Values estimated by a neural network.

| Formula | Space group | Theory | C11 [GPa] |
|---|---|---|---|
| Zr2SiPt | No. 38 | ML-DFT (r2SCAN) | 236 |
| Ca5Zr4Ti5Si6O35 | C2 | ML-r²SCAN+U | 233 |
| Zn2ZrOS3 | P42/mnm | ML-DFT (r2SCAN) | 142 |
| Sc4In5Au2 | No. 2 | ML-DFT (r2SCAN) | 128 |
| Co4PtAl5 | P4/mmm | ML-DFT (r2SCAN) | 291 |
| Gd2Zn3Al6 | No. 18 | ML-DFT (r2SCAN) | 158 |
| Ca2Mn2V15Ga4Rh3 | P4/nmm | ML-DFT (r2SCAN) | 197 |
| Ba4Sr4ThAl6Ag | No. 11 | ML-DFT (r2SCAN) | 45 |
| Cu3HgH2C4O8 | P4/m | ML-DFT (r2SCAN) | 42 |
| YAgAu2Mg2 | P-3m1 | ML-DFT (r2SCAN) | 141 |
| Cu4AuSb | No. 216 | ML-DFT (r2SCAN) | 184 |
| Hf3Gd3AlSr2 | No. 41 | ML-DFT (r2SCAN) | 77 |